Estimates, from a fitted model

Columns: ML-estimated Debye temperature Θ_D [K]; ML-estimated thermal conductivity [W/m·K]
BaFe1.9Co0.1As2: 297 2.22
La1 P1 Tb1 (#189): 247 7.7
Na2Pr3Te7Fe: 171 0.77
Ga6 Rh5 (#71): 353 33.2
Ba1 Pt2 Ta1: 180 12.4
Er2 Mo2 O13 Te1: 348 1.86
La1 Ni4 Pt1: 331 26.9
Nb2 Ru2 Yb1 (#139): 255 22.1
Ce1 Sn1 Ti1: 234 2.37
Li5.85O0.65Sn2: 343 6.0
Mg0.85Zn0.15SiP2: 448 10.7
Cs1 Sb3: 120 0.89
Cs1 Pt1: 110 2.71
Cs1 O3 P1 S1 Si1: 266 1.46
Ba0.55Eu0.45Pd3: 221 19.9
NaMn0.21Sn1.79O4: 430 4.02
LaCu0.38K0.02O2: 380 3.46
Cu4 Ge1 Ho1: 321 21.7
Sr0.0644Ba0.8556Fe4Sb12.04: 293 1.92
Fe2 Hf1 In1 Ir6 Si4: 312 5.8
As1 Ga4 P9 Sn3 Zn6: 352 3.62
Ni12 Zr1: 430 37.1
Hf1 Nb1 Si1: 381 25.0
In6 Ni16 Si7: 334 20.5
Ca1 Cr1 Fe1 P2: 386 5.1
CuRh2Se3.37Te0.63: 194 2.09
CuPd2: 293 88
Pt1 Ta1: 302 38.0
Nb3InNi3B6Pt6: 327 12.3
Al1 Bi1 O1 S1 Se1: 237 1.21
Ge4 La3 Tm4: 251 2.64
Cu4 Sn1 Yb1: 275 26.5